ML-hybrid DFT (HSE06) predicts that the Li$_\text{Mg}$ defect in antifluorite Mg$_{2}$Si (remark: further charges may be stable) has a transition level above valence band (0/-1) of 0.0 eV. ML-r2SCAN+rVV10 predicts that tetragonal HfSiS (001)/orthorhombic Ru$_{2}$Si (010) (remark: this method failed a lab check) has a work of separation of 1.4 J/m².